Estimates, from a fitted model

# ML-estimated Debye temperature θ_D [K]; ML-estimated elastic modulus [GPa]
Ba7Fe2Zn3As8 is 233 64
AgAs₂Y is 280 106
PtSi4 [Ccce] is 420 176
ErRe2 is 251 184
Zn₂Cl₆ is 180 19.8
MgGe is 347 77
CeCrSi₃ is 370 178
HfNi5 is 379 237
RbBi is 111 18.4
SrRu₂Ge₁.₉Sb₀.₁ is 285 125
LaIn4FeSi2 is 263 97
Al₂NiPt is 355 179
SrFe₂ is 245 66
Hf₁.₇Fe₂Sn₁.₃ is 311 177
Zr₃Nb₂Al₃ is 361 160
YTlCu4 is 284 128
YbPd2Al is 218 96
Yb3Au is 131 35.2
SrCo2 is 237 67
Hf4Ni2O is 237 180
NdOI is 203 56
Nb₀.₈₅Mo₀.₁₅ is 285 109
HfB₂Ir₂ is 266 236
CaAgSn is 245 76
Cd₀.₉₂Ba₀.₀₈Se is 178 41.4
Au₁.₁₆Ge₀.₇₀₄Pt₀.₁Te₂.₀₃₆ [Pm3̄m] is 155 45.5
In₃FeRh is 249 127
CeCuSeO is 262 97
AsGeTe [R-3m] is 215 57
Fe₀.₄₅Ga₀.₅₅Si₂ [Cmce] is 596 227
Tm₅(SiPd)₂ is 249 110
PtCoBi₃ is 160 71